Surrogate-model predictions

monoclinic HfO2, La on the Hf site adjacent to a F interstitial defect (La_Hf–F_i) by surrogate HSE06 (remark: shallow levels aren't counted) -> charge-state transition level (0/2-) referenced to the VBM 1.69 eV